Surrogate-model predictions

Pm$\bar{3}$m ZrIr$_3$ (111)/Fd$\bar{3}$m ZrW$_2$ (111) stack / ML-estimated r2SCAN+rVV10 / work of interfacial separation 5.8 J/m^2